Values estimated by a neural network for possibly hypothetical materials (not simulated directly):

compound  space group  theory  ΔEf [eV per atom]
Sn2Ni4Ga6YLa3  Pm, #6  ML-r²SCAN  -0.65
Ag2Fe4Ba2Se2O13  Imma, #74  ML-r2SCAN+U+rVV10  -1.59
Ba4Ag2Ge4Pd5Rh9  R-3m  ML-r²SCAN  -0.47
Tb3Gd2SeO5F3  Fdd2  ML-r²SCAN  -3.85